Estimates, from a fitted model

For each compound: ML-estimated energy gap [eV]; ML-estimated enthalpy of formation [eV per atom]; ML-estimated bulk modulus [gigapascals]; ML-estimated volume per atom V₀ [Å^3]
BiBrO$_{0.3}$S$_{0.7}$ 1.84 -0.74 31.1 25
Cd$_{0.87}$Hg$_{0.13}$Se 1.20 -0.66 52 28
SnBeCs$_2$S$_4$ (No. 23) 3.25 -1.18 20.0 30
PrCsO$_2$ 3.97 -2.83 72 20
AgScS$_3$ (No. 62) 1.57 -1.14 64 19.8
Re$_3$S$_7$H$_7$ 2.36 -0.26 16.1 16.2
Ce$_{1.8}$La$_{0.2}$S$_3$ 1.50 -2.42 75 24
Gd$_2$InCl$_{6.93}$Cu$_{0.07}$ (No. 62) 3.74 -2.24 31.4 26